crystal, method, remark, VBO (first layer relative to the second layer) [eV]
"Ag0.5K0.5NbO3/PbHf0.25Zr0.75O3 heterojunction, pseudomorphic on KTaO3(001)", an ML model of a dielectric-dependent hybrid + SOC, this method failed a lab check, -0.46
"LaScO3/SrGe0.75Zr0.25O3 heterojunction, pseudomorphic on PbHfO3(001)", an ML model of a dielectric-dependent hybrid + SOC, this method failed a lab check, -0.16
"Y0.5La0.5LuO3/NaSbO3 heterojunction, pseudomorphic on KTaO3(001)", an ML model of a dielectric-dependent hybrid + SOC, this method failed a lab check, 1.07
"KNb0.25Ta0.75O3/NaSbO3 heterojunction, pseudomorphic on CaTiO3(001)", an ML model of a dielectric-dependent hybrid + SOC, this method failed a lab check, 0.84
"PbGeO3/KNb0.25Ta0.75O3 heterojunction, pseudomorphic on Ca0.5Pb0.5Zr0.5Ge0.5O3(001)", an ML model of a dielectric-dependent hybrid + SOC, this method failed a lab check, 0.93
"β-Al0.25In0.5Ga1.25O3/β-Al1.25In0.25Ga0.5O3 heterojunction, pseudomorphic on β-In0.5Ga1.5O3(010)", an ML model of a dielectric-dependent hybrid + SOC, this method failed a lab check, 0.22
"LaInO3/CaSnO3 heterojunction, pseudomorphic on PrScO3(001)", an ML model of a dielectric-dependent hybrid + SOC, this method failed a lab check, 0.95
"BaSnO3/Sc0.5La0.5GaO3 heterojunction, pseudomorphic on SrTi0.25Ge0.75O3(001)", an ML model of a dielectric-dependent hybrid + SOC, this method failed a lab check, -0.54
"Sr0.5Ba0.5HfO3/LaY0.5Al0.5O3 heterojunction, pseudomorphic on YLuO3(001)", an ML model of a dielectric-dependent hybrid + SOC, this method failed a lab check, -0.46
"β-Ga0.5Al1.5O3/β-Ga1.25Al0.75O3 heterojunction, pseudomorphic on β-Al0.5Ga1.5O3(001)", an ML model of a dielectric-dependent hybrid + SOC, this method failed a lab check, -0.22
"Ag0.5Na0.5TaO3/PbTiO3 heterojunction, pseudomorphic on KTa0.75Sb0.25O3(001)", an ML model of a dielectric-dependent hybrid + SOC, this method failed a lab check, -0.77
"Na0.5K0.5NbO3/NaTaO3 heterojunction, pseudomorphic on KTaO3(001)", an ML model of a dielectric-dependent hybrid + SOC, this method failed a lab check, 0.24
"KSb0.75Ta0.25O3/BiLuO3 heterojunction, pseudomorphic on KNb0.75Sb0.25O3(001)", an ML model of a dielectric-dependent hybrid + SOC, this method failed a lab check, -1.65
CaSnO3/Sr0.5Pb0.5Hf0.25Ti0.75O3 on K0.5Na0.5TaO3(001), an ML model of a dielectric-dependent hybrid + SOC, this method failed a lab check, -1.79
"β-Ga0.5Al1.5O3/β-AlGa0.5In0.5O3 heterojunction, pseudomorphic on β-AlIn0.25Ga0.75O3(001)", an ML model of a dielectric-dependent hybrid + SOC, this method failed a lab check, -0.38
BaHf0.25Ti0.75O3/SrHfO3 on BaTi0.25Ge0.75O3(001), an ML model of a dielectric-dependent hybrid + SOC, this method failed a lab check, 0.52
"Bi0.5La0.5ScO3/Pb0.5Sr0.5HfO3 heterojunction, pseudomorphic on SrZrO3(001)", an ML model of a dielectric-dependent hybrid + SOC, this method failed a lab check, -0.09
"β-Ga0.5Al1.5O3/β-Ga2O3 heterojunction, pseudomorphic on β-Al1.25In0.25Ga0.5O3(−201)", an ML model of a dielectric-dependent hybrid + SOC, this method failed a lab check, -0.39
"LaAlO3/CaGe0.25Sn0.75O3 heterojunction, pseudomorphic on NdScO3(001)", an ML model of a dielectric-dependent hybrid + SOC, this method failed a lab check, 0.64
"β-Al0.75In0.5Ga0.75O3/β-Al0.25In0.25Ga1.5O3 heterojunction, pseudomorphic on β-AlGaO3(−201)", an ML model of a dielectric-dependent hybrid + SOC, this method failed a lab check, 0.19
"PbTiO3/Y0.5La0.5ScO3 heterojunction, pseudomorphic on SrTiO3(001)", an ML model of a dielectric-dependent hybrid + SOC, this method failed a lab check, 1.10
β-Al0.75Ga1.25O3/β-Al1.25In0.25Ga0.5O3 on β-Al0.5In0.25Ga1.25O3(−201), an ML model of a dielectric-dependent hybrid + SOC, this method failed a lab check, 0.04
"YLuO3/Ba0.5Ca0.5Zr0.75Ge0.25O3 heterojunction, pseudomorphic on PbSnO3(001)", an ML model of a dielectric-dependent hybrid + SOC, this method failed a lab check, 0.92
"SrSnO3/PbHf0.5Zr0.5O3 heterojunction, pseudomorphic on AgNbO3(001)", an ML model of a dielectric-dependent hybrid + SOC, this method failed a lab check, -1.56
"CaSnO3/LaIn0.5Sc0.5O3 heterojunction, pseudomorphic on SrZr0.25Sn0.75O3(001)", an ML model of a dielectric-dependent hybrid + SOC, this method failed a lab check, -0.75
"BaTiO3/NaSbO3 heterojunction, pseudomorphic on GdScO3(001)", an ML model of a dielectric-dependent hybrid + SOC, this method failed a lab check, 0.93
SrHf0.5Ge0.5O3/CaTi0.75Ge0.25O3 on GdScO3(001), an ML model of a dielectric-dependent hybrid + SOC, this method failed a lab check, -0.46
AgNbO3/SrHf0.75Sn0.25O3 on LaScO3(001), an ML model of a dielectric-dependent hybrid + SOC, this method failed a lab check, 1.36
"LaScO3/Y0.5Bi0.5Sc0.25In0.75O3 heterojunction, pseudomorphic on SrZr0.5Ti0.5O3(001)", an ML model of a dielectric-dependent hybrid + SOC, this method failed a lab check, -0.91
"YScO3/SrSnO3 heterojunction, pseudomorphic on SrHfO3(001)", an ML model of a dielectric-dependent hybrid + SOC, this method failed a lab check, 0.75
"NaSb0.75Ta0.25O3/Ba0.5Pb0.5Sn0.25Ti0.75O3 heterojunction, pseudomorphic on SrTiO3(001)", an ML model of a dielectric-dependent hybrid + SOC, this method failed a lab check, -1.56
"NaSbO3/PbSnO3 heterojunction, pseudomorphic on PrScO3(001)", an ML model of a dielectric-dependent hybrid + SOC, this method failed a lab check, -1.04